Estimated by a model fitted to DFT

When rhombohedral AlF₃ (0001) grown on tetragonal Ag₂BaGeS₄ (110) is calculated with ML-r²SCAN+rVV10, the interfacial work of separation is 0.82 J/m².

When Cu(111) on TiB(210) (FeB structure) is calculated with ML-r²SCAN+rVV10 (remark: this method has passed no lab check, and failed one on pairs that react), the interfacial work of separation is 3.39 J/m².

When P63mc PbI2(0001) [4H polytype] on I41/a BaMoO4(001) is calculated with ML-r²SCAN+rVV10, the interfacial work of separation is 0.25 J/m².

When tetragonal TiSb₂ (110) grown on cubic La (111) is calculated with ML-r²SCAN+rVV10, the interfacial work of separation is 2.34 J/m².